At the ML-r2SCAN+U level, HfBO4 (C2/m) shows a specific heat cv at 298 K of 0.383 J/g·K.
According to ML-r2SCAN+rVV10, Pb2SnNi2S8 (P21) has a specific heat cv at 298 K of 0.324 J/g·K.